Learned estimates of DFT results for possibly hypothetical materials (not calculations).

## orthorhombic Hg2SnSe4 (space group P212121), (112) facet
ML-r²SCAN+rVV10 results
surface energy: 0.40 J/m2

## Nb12GaGe3 (space group Fm-3), (211) surface
ML-DFT-r2SCAN results
surface energy: 2.07 J/m2